Predictions of a model fitted to DFT (not calculations):

With ML-r²SCAN, we obtain for the (010) face of InAl2Sb3 in Cc an ionization potential of 5.02 eV.